Predictions of a model fitted to DFT for real and hypothetical materials (not simulated directly)

[an ML model of a learned potential] non-crystalline 46Ta₂O₅·28Al₂O₃·26La₂O₃: density (d) = 6.09 g/cc
[ML-r2SCAN+rVV10] Nb₃S₄ [P6₃/m], neutral vacancy on the niobium sublattice, in the niobium-rich limit: defect formation enthalpy ΔH_f = 2.61 eV